Crystal	Symmetry	Theory	Remark	Highest-frequency Γ mode without LO–TO splitting [cm^-1]
BaTlPS4	P2_1/m	ML-r²SCAN+rVV10	without LO-TO splitting	557
Ag3CoBa6Te3O20	P1	ML-r²SCAN+U	without LO-TO splitting	717